At the ML-r²SCAN+U level, Ge₂VO₆ in P4₂/mnm (remark: without LO-TO splitting) shows a highest optical phonon frequency at Γ of 837 cm^-1.
According to ML-r²SCAN+rVV10, bilayer NaTaCl6 (remark: this method failed a lab check) has a work of separation of 0.217 J/m2.
At the ML-r²SCAN+rVV10 level, amorphous Ge43Si14Se43 (remark: a learned potential made the glass) shows a ΔE_form of -0.11 eV per atom.
According to ML-DFT-r2SCAN, ZrRa₆O₈ in Fm3̄m has a static relative permittivity of 28.8.
At the ML-r²SCAN+U level, Mn(VO)2(PO4)2 in C2 shows an average electron effective mass of 6.6 m0.
At the ML-r²SCAN+rVV10 with HSE06 band edges level, P6₃/mmc trititanium aluminide (0001)/R3m indium monoselenide (0001) (remark: this method failed a lab check) shows an n-type Schottky barrier of 0.67 eV.
At the ML-r²SCAN+rVV10 level, ZrCu₂K₂S₄ in C2/m shows an estimated band gap of 0.15 eV.
At the ML-DFT-r2SCAN level, Ni₁₅Mg₂Y₂ in R3̄m shows an estimated band gap of 0.00 eV.